compound; symmetry; case; functional; formation energy of a pair of neighbouring anti-site defects [eV]
Sr₆CaZr(GaO₃)₆; R-3, no. 148; Ca–Sr exchange defect, charge: 0; ML-r2SCAN; 0.41
Pt3Ru2; P4/mbm; Pt and Ru on each other's sites, charge: 0; ML-r2SCAN; 0.05
Sr₃V₄Sn₁₃Ir₃Ru; C2, no. 5; Ir–Ru exchange defect, charge: 0; ML-r2SCAN; -0.03
AuZn2GaS4; I-42m; Au and Zn on each other's sites, charge: 0; ML-r2SCAN; 0.47
InFe₄P₂; P4₂/mnm, no. 136; Fe–In exchange defect, charge: 0; ML-r2SCAN; 2.36
CsRbCd2Br6; P21/c; Br and Cs on each other's sites, charge: 0; ML-r2SCAN+rVV10; 2.45
PbTi₃Se₈; P-6m2, no. 187; Ti–Pb exchange defect, charge: 0; ML-r2SCAN+rVV10; 0.65
TaLaIr; F-43m, no. 216; Ta–La exchange defect, charge: 0; ML-r2SCAN; 2.19
SrPd₂P₂; I4/mmm, no. 139; Pd–Sr exchange defect, charge: 0; ML-r2SCAN; 4.17
Co9Ga8Sb2; I4/mmm; Ga and Co on each other's sites, charge: 0; ML-r2SCAN; 1.22
Mo₂Fe₃B₂; Cmmm, no. 65; Mo–B exchange defect, charge: 0; ML-r2SCAN; 3.15
Mg₂HgO₃; Fdd2, no. 43; Hg–Mg exchange defect, charge: 0; ML-r2SCAN; 0.49